Neither calculated nor measured, every value below is a machine-learned model's estimate of what the named method would find. Some random noise has been added.

ML-r²SCAN predicts the dopant segregation energy for an extra molybdenum atom between lattice sites in the interfacial region of V5Si3/SiGe (110) (remark: an idealized interface) to be about -2.7 eV.
For substitutional beryllium on the Si site at the interface that SiGe (100) forms with RhSi (FeSi type) (remark: an idealized interface), the ML-r²SCAN bulk-to-interface transfer energy (dopant energy at the best interface site minus that in the semiconductor) is -1.64 eV.
In the ML-HSE06 description of Ru on B's site next to interstitial Cu in cubic BAs (F-43m), the pairing energy (neutral pair from neutral constituents, positive means attraction) is 1.4 eV.
For the interface segregation energy for beryllium substituting for Si in the interfacial region of Pt/Si (100) (remark: an idealized interface), the ML-r²SCAN value is about -2.1 eV.
In ML-HSE06, the binding energy of the complex for neutral pair from neutral constituents (isolated defects minus complex) associated with the ruthenium–hafnium complex (Ru_{i}–Hf_{i}) in zinc blende Si0.5Ge0.5 (ordered alloy structure) is 1.2 eV.
